Approximate values from a learned model for real and hypothetical materials

* P5Ni in P21/m: ML-DFT-r2SCAN unscreened plasma energy of free electrons 2.91 eV
* SnPt5Ca2Si2 in P4/mbm: ML-DFT-r2SCAN unscreened plasma energy of free electrons 4.51 eV
* Sc7TiMnAg8Ir7 in Cmce: ML-DFT-r2SCAN unscreened plasma energy of free electrons 3.12 eV
* V6RhSi in Pm-3: ML-DFT-r2SCAN unscreened plasma energy of free electrons 2.94 eV
* ScRuTa in Imma: ML-DFT-r2SCAN unscreened plasma energy of free electrons 3.93 eV
* Au4Pd3Ag3Al4Sc3 in P1: ML-DFT-r2SCAN unscreened plasma energy of free electrons 3.77 eV
* Pd2ScLa2 in P4/mbm: ML-DFT-r2SCAN unscreened plasma energy of free electrons 2.76 eV
* BaZn2Ir2RhY3 in Amm2: ML-DFT-r2SCAN unscreened plasma energy of free electrons 3.05 eV
* AlY in P-6m2: ML-DFT-r2SCAN unscreened plasma energy of free electrons 3.08 eV
* In8Al3Sb4 in P-4m2: ML-DFT-r2SCAN unscreened plasma energy of free electrons 4.06 eV
* Ga5Pt3Co in R3m: ML-DFT-r2SCAN unscreened plasma energy of free electrons 4.90 eV
* Y3Sb2Te in I4/mmm: ML-DFT-r2SCAN unscreened plasma energy of free electrons 3.88 eV
* Mg14LaSi in Amm2: ML-DFT-r2SCAN unscreened plasma energy of free electrons 3.67 eV
* Al7Rh5Y in Cccm: ML-DFT-r2SCAN unscreened plasma energy of free electrons 3.54 eV
* Cu5RuMg6 in Cmmm: ML-DFT-r2SCAN unscreened plasma energy of free electrons 5.53 eV
* IrVNb6 in Amm2: ML-DFT-r2SCAN unscreened plasma energy of free electrons 5.39 eV